Estimates for ideal, clean interfaces

- Im-3m Na(110) on I4/mcm Hf2Ge(112): ML-r²SCAN+rVV10 separation work 1.2 J m-2
- V(110) on top of anti-CdI2-type Nb₂C(0001): ML-r²SCAN+rVV10 (remark: this method has passed no lab check, and failed one on pairs that react) ideal work of separation (W_sep) 5.2 J m-2
- AlB₂(0001) on top of Hf₅Ge₃(0001): ML-r²SCAN+rVV10 separation work 3.57 J m-2
- Im-3m Cs(111) on R-3m KLuS2(10-14): ML-r²SCAN+rVV10 (remark: this method failed a lab check: work of separation) separation work 0.25 J m-2
- TiRu(100) on top of CuAu₃(111): ML-r²SCAN+rVV10 separation work 3.72 J m-2
- Au(111) on top of PtGe(001): ML-r²SCAN+rVV10 separation work 1.97 J m-2
- YCu₅(0001) on top of Na₃P(0001): ML-r²SCAN+rVV10 (remark: this method failed a lab check: work of separation) separation work 1.36 J m-2
- Fm-3m ScS(100) on P-62m CaP(10-10): ML-r²SCAN+rVV10 (remark: this method failed a lab check: work of separation) separation work 1.13 J m-2
- Ti(0001) on top of β-YF3-type YF₃(010): ML-r²SCAN+rVV10 (remark: this method failed a lab check: a work of adhesion's change between two substrates) ideal work of separation (W_sep) 0.93 J m-2
- C2/c BiO2(100) on C2/c LaNbO4(010): ML-r²SCAN+rVV10 separation work 0.4 J m-2
- AgScSe₂(10-12) on top of KAgO(101): ML-r²SCAN+rVV10 separation work 0.39 J m-2
- InGaSb₂(112) [zincblende (110)] on top of LiF(100): ML-r²SCAN+rVV10 separation work 0.18 J m-2